Estimated by a model fitted to DFT

With surrogate r2SCAN, we obtain for Br_O + V_O complex, q = -1 in monoclinic HfO2 a diffusion barrier of 3.28 eV. With surrogate HSE06, we obtain for a complex of chlorine substituting for carbon and a potassium atom at an interstitial site in 4H-SiC (space group P63mc) a binding energy of the neutral pair of 1.46 eV.